ML-r2SCAN+rVV10 gives the Na(110)–Al-ended LiAlO2(101) interface (remark: this method failed a lab check) a reversible work per unit area to separate the interface into two free surfaces of 1.14 J/m^2.
ML-r2SCAN+rVV10 gives the Ir(001)–4H-type SiC(11−20) interface (remark: this method failed a lab check) a reversible work per unit area to separate the interface into two free surfaces of 4.23 J/m^2.
ML-r2SCAN+rVV10 gives Zn(0001) on WO3(−101) (monoclinic tungsten trioxide structure) (remark: this method failed a lab check) a reversible work per unit area to separate the interface into two free surfaces of 0.50 J/m^2.
ML-r2SCAN+rVV10 gives Fe(110) on TiAl-ended Ti3AlN(001) (antiperovskite structure) (remark: this method failed a lab check) a reversible work per unit area to separate the interface into two free surfaces of 3.67 J/m^2.
ML-r2SCAN+rVV10 predicts that the Ni(001)–MgAl2O4(001) interface (remark: this method failed a lab check) has a reversible work per unit area to separate the interface into two free surfaces of 1.16 J/m^2.
ML-r2SCAN+rVV10 predicts that the Ta(110)–InTaO4(010) interface (remark: this method failed a lab check) has a reversible work per unit area to separate the interface into two free surfaces of 2.76 J/m^2.
ML-r2SCAN+rVV10 predicts that Ir(111) on Mo2C(101) (ζ-Fe2N structure) (remark: this method failed a lab check) has a reversible work per unit area to separate the interface into two free surfaces of 4.45 J/m^2.
ML-r2SCAN+rVV10 gives TiN(001) on LiCl(110) (rock salt structure) (remark: this method failed a lab check) a reversible work per unit area to separate the interface into two free surfaces of 0.47 J/m^2.